Estimated by a model fitted to DFT

compound  space group  system  method  remark  result
cubic Sc2O3  Ia-3  I on O's site next to Sr on Sc's site  surrogate HSE06  shallow levels aren't counted  transition level above valence band (0/-2) 5.24 eV
monoclinic zirconium dioxide  -  Na interstitial adjacent to the Zr vacancy (Na_i–V_Zr)  ML-HSE06  shallow levels aren't counted  transition level above valence band (+1/-1) 1.57 eV
2H-WSe2  P63/mmc  F on Se's site next to La on W's site  ML-estimated HSE06  shallow levels aren't counted  transition level above valence band (0/-1) 0.7 eV
4H-silicon carbide  -  Mg incorporated on the Si sublattice adjacent to In incorporated on the Si sublattice (Mg_Si–In_Si)  estimated HSE06  shallow levels aren't counted  transition level above valence band (-2/-3) 1.82 eV
wurtzite aluminum nitride  P63mc, #186  Mn incorporated on the Al sublattice adjacent to K incorporated on the Al sublattice (Mn_Al–K_Al)  surrogate HSE06  shallow levels aren't counted  transition level above valence band (+1/0) 1.06 eV
ferroelectric orthorhombic hafnia  -  vanadium interstitial adjacent to Zr incorporated on the Hf sublattice  ML-predicted HSE06  shallow levels aren't counted  transition level above valence band (+2/+1) 3.26 eV
hexagonal gallium(III) nitride  -  Ga vacancy adjacent to Si incorporated on the N sublattice (V_Ga–Si_N)  ML-estimated HSE06  shallow levels aren't counted  transition level above valence band (-2/-3) 3.19 eV
wurtzite zinc(II) oxide  -  Ti incorporated on the Zn sublattice adjacent to Al incorporated on the Zn sublattice (Ti_Zn–Al_Zn)  surrogate HSE06  shallow levels aren't counted  transition level above valence band (+3/+2) 1.89 eV
bromellite (beryllia)  -  N interstitial adjacent to Sr incorporated on the Be sublattice (N_i–Sr_Be)  ML-estimated HSE06  shallow levels aren't counted  transition level above valence band (+3/+2) 0.14 eV
α-quartz silicon dioxide  P3221, #154  Cr interstitial adjacent to Mg incorporated on the Si sublattice (Cr_i–Mg_Si)  ML-predicted HSE06  shallow levels aren't counted  transition level above valence band (+2/+1) 0.65 eV
alpha-quartz germania  -  Li interstitial adjacent to Na incorporated on the Ge sublattice (Li_i–Na_Ge)  surrogate HSE06  shallow levels aren't counted  transition level above valence band (0/-1) 2.18 eV
c-indium(III) oxide  -  Zr incorporated on the In sublattice adjacent to I incorporated on the O sublattice (Zr_In–I_O)  estimated HSE06  shallow levels aren't counted  transition level above valence band (+4/+2) 0.29 eV
IGZO  P2/m, #10  Mg incorporated on the In sublattice adjacent to F incorporated on the O sublattice (Mg_In–F_O), ordered alloy phase  ML-predicted HSE06  shallow levels aren't counted  transition level above valence band (+1/0) 0.08 eV
beta-gallium(III) oxide  -  Cu interstitial adjacent to Ti incorporated on the Ga sublattice (Cu_i–Ti_Ga)  estimated HSE06  shallow levels aren't counted  transition level above valence band (+3/+2) 1.43 eV
ZB indium(III) phosphide  -  In vacancy adjacent to Ti incorporated on the In sublattice (V_In–Ti_In)  estimated HSE06  shallow levels aren't counted  transition level above valence band (0/-1) 0.39 eV
HZO  Pc, #7  W incorporated on the Zr sublattice adjacent to Cu incorporated on the Zr sublattice (W_Zr–Cu_Zr), ordered alloy phase  estimated HSE06  shallow levels aren't counted  transition level above valence band (-2/-3) 4.09 eV
rhombohedral LAO  R-3c, #167  O self-interstitial adjacent to Zr incorporated on the Al sublattice (O_i–Zr_Al)  ML-estimated HSE06  shallow levels aren't counted  transition level above valence band (+1/-1) 2.83 eV
diamond cubic silicon  Fd-3m, #227  F interstitial adjacent to a substitutional Pd impurity (F_i–Pd_Si)  estimated HSE06  shallow levels aren't counted  transition level above valence band (+1/0) 0.62 eV
C  Fd-3m  Na on C's site next to P on C's site  ML-HSE06  shallow levels aren't counted  transition level above valence band (0/-1) 2.9 eV
rutile stannic oxide  P42/mnm, #136  Mg incorporated on the Sn sublattice adjacent to Cu incorporated on the Sn sublattice (Mg_Sn–Cu_Sn)  ML-estimated HSE06  shallow levels aren't counted  transition level above valence band (-2/-3) 2.06 eV
h-boron nitride  -  Cu interstitial adjacent to P incorporated on the N sublattice (Cu_i–P_N)  ML-predicted HSE06  shallow levels aren't counted  transition level above valence band (0/-1) 3.99 eV
zinc-blende GaAs  F-43m  N on As's site next to interstitial Ni  ML-estimated HSE06  shallow levels aren't counted  transition level above valence band (+1/0) 0.09 eV
anatase TiO2  I41/amd  C on O's site next to Li on Ti's site  surrogate HSE06  shallow levels aren't counted  transition level above valence band (+1/-2) 3.64 eV
theta-Al2O3  C2/m  Ca on Al's site next to Lu on Al's site  ML-estimated HSE06  shallow levels aren't counted  transition level above valence band (+2/+1) 0.05 eV